Output of a DFT surrogate (not simulated directly)

At the ML-DFT (r2SCAN) level, Lu1 Rh4 Ti3 (space group No. 123) shows a bulk modulus of 180 GPa.
According to ML-DFT (r2SCAN), La2 P2 S3 Sb2 Ti1 (space group No. 58) has a bulk modulus of 73 GPa.